an ML model of a dielectric-dependent hybrid + spin-orbit coupling predicts that SrSnO3/K0.5Na0.5TaO3 on SrTiO3(001) (remark: this method failed a lab check) has an electron barrier from the first layer into the second of -0.31 eV.

an ML model of a dielectric-dependent hybrid + spin-orbit coupling predicts that the junction between YScO$_{3}$ and CaTi$_{0.25}$Zr$_{0.75}$O$_{3}$, strained to YGa$_{0.25}$Lu$_{0.75}$O$_{3}$ (001) (remark: this method failed a lab check) has an electron barrier from the first layer into the second of -2.07 eV.

an ML model of a dielectric-dependent hybrid + spin-orbit coupling predicts that β-Al0.5In0.25Ga1.25O3/β-Al1.5Ga0.5O3 on β-Al1.25In0.25Ga0.5O3(−201) (remark: this method failed a lab check) has an electron barrier from the first layer into the second of 0.97 eV.

an ML model of a dielectric-dependent hybrid + spin-orbit coupling gives SrHf0.5Ge0.5O3/AgSbO3 on PbTiO3(001) (remark: this method failed a lab check) an electron barrier from the first layer into the second of -4.04 eV.

an ML model of a dielectric-dependent hybrid + spin-orbit coupling predicts that Ba0.5Pb0.5TiO3/LaAl0.5Y0.5O3 on BiScO3(001) (remark: this method failed a lab check) has an electron barrier from the first layer into the second of 3.24 eV.

an ML model of a dielectric-dependent hybrid + spin-orbit coupling gives the junction between Sr$_{0.5}$Ba$_{0.5}$ZrO$_{3}$ and PbZrO$_{3}$, strained to KSbO$_{3}$ (001) (remark: this method failed a lab check) an electron barrier from the first layer into the second of -1.04 eV.

an ML model of a dielectric-dependent hybrid + spin-orbit coupling gives β-Al0.25In0.25Ga1.5O3/β-Al1.5Ga0.5O3 on β-Al0.5In0.25Ga1.25O3(010) (remark: this method failed a lab check) an electron barrier from the first layer into the second of 1.44 eV.

an ML model of a dielectric-dependent hybrid + spin-orbit coupling predicts that NaNbO3/PbZr0.25Ge0.75O3 on LSAT(001) (remark: this method failed a lab check) has an electron barrier from the first layer into the second of 0.69 eV.

an ML model of a dielectric-dependent hybrid + spin-orbit coupling predicts that the junction between KNbO$_{3}$ and Sr$_{0.5}$Pb$_{0.5}$Hf$_{0.75}$Ti$_{0.25}$O$_{3}$, strained to KNbO$_{3}$ (001) (remark: this method failed a lab check) has an electron barrier from the first layer into the second of 1.50 eV.

an ML model of a dielectric-dependent hybrid + spin-orbit coupling predicts that the junction between Na$_{0.5}$Ag$_{0.5}$Ta$_{0.5}$Nb$_{0.5}$O$_{3}$ and LaAlO$_{3}$, strained to SrTiO$_{3}$ (001) (remark: this method failed a lab check) has an electron barrier from the first layer into the second of 1.90 eV.

an ML model of a dielectric-dependent hybrid + spin-orbit coupling predicts that the junction between Ba$_{0.5}$Ca$_{0.5}$Zr$_{0.75}$Ge$_{0.25}$O$_{3}$ and Pb$_{0.5}$Ca$_{0.5}$HfO$_{3}$, strained to KTaO$_{3}$ (001) (remark: this method failed a lab check) has an electron barrier from the first layer into the second of 0.02 eV.

an ML model of a dielectric-dependent hybrid + spin-orbit coupling gives β-Al1.25Ga0.75O3/β-Ga2O3 on β-Ga2O3(−201) (remark: this method failed a lab check) an electron barrier from the first layer into the second of -1.04 eV.